film of Fd-3m ZrW2(111) on Fm-3m Li2O(111) / ML-r2SCAN+rVV10 with HSE06 band edges (remark: this method failed a lab check) / Schottky barrier to the conduction band: 2.87 eV
film of Pnma NiSi(011) on Pn-3m Cu2O(111) / ML-r2SCAN+rVV10 with HSE06 band edges (remark: this method failed a lab check) / Schottky barrier to the conduction band: 0.73 eV
film of Fm-3m ThN(100) on R-3 MgTiO3(0001), coincidence cell 2 / ML-r2SCAN+rVV10 with HSE06 band edges (remark: this method failed a lab check) / Schottky barrier to the conduction band: 0.52 eV
film of Ccce AuSn4(010) on Pm-3m BaSnO3(110) / ML-r2SCAN+rVV10 with HSE06 band edges (remark: this method failed a lab check) / Schottky barrier to the conduction band: -0.44 eV